ML estimates for materials that may not exist (not first-principles results):

When Sc6Be2Zn5IrPd (P6/mmm) is calculated with ML-r2SCAN, the energy of formation is -0.5 eV/atom.

We ran ML-r2SCAN on LiCd2AlSiP4 (C2) and found that its bulk modulus is 72 GPa.

We ran ML-r2SCAN+rVV10 on Sr3Ce2UN6 (P4_2/mcm) and found that its predicted band gap is 0.0 eV.

When YCoS3 (Pnma) is calculated with ML-r2SCAN, the mean electron mass is 1.1 m_e.

When PbTb3O6 (R-3) is calculated with ML-HSE06 (remark: 4f levels left out), the predicted band gap is 2.5 eV.

We ran ML-r2SCAN on Zr14V6Mo3N21 (R-3m) and found that its shear modulus is 158 GPa.

When bilayer WS2 is calculated with ML-r2SCAN+rVV10 (remark: this method failed a lab check), the work of separation is 0.34 J/m².

When tungsten diffusion via vacancies in YWN3 (P-1) (ion charge: 3, path: the easiest) is calculated with ML-HSE06 on a learned potential's paths, the migration barrier is 2.2 eV.

When a neutral Hg vacancy in Hg2Ge2As3P (C2) (Hg-rich) is calculated with ML-r2SCAN, the defect formation energy is 1.1 eV.

We ran ML-r2SCAN on Zr5TiN6 (P6_3/mmc) and found that its shear modulus is 171 GPa.

We ran ML-r2SCAN on a neutral nitrogen vacancy defect in Y4Ga2N (I4_1/amd) (μ_N at the N-rich limit) and found that its defect formation energy is 4.3 eV.

When Sr3PoTe5Mo (C2/c) is calculated with ML-r2SCAN+rVV10 (remark: without LO-TO splitting), the top optical phonon is 189 cm-1.